Calculated results with some random noise added

HfO2 [Pca21], N on O's site next to Ta on Hf's site | approximate HSE06 | transition level above valence band (+4/+3) 1.54 eV
corundum (Al$_{2}$O$_{3}$), pair made of a vacancy on the oxygen sublattice and substitutional germanium on the aluminum site | approximate HSE06 (remark: Ge_Al–v_O can rearrange into a lower defect) | binding energy (positive if they attract) (Ge_Al(-2) + v_O(0) → Ge_Al–v_O(-2)) 2.59 eV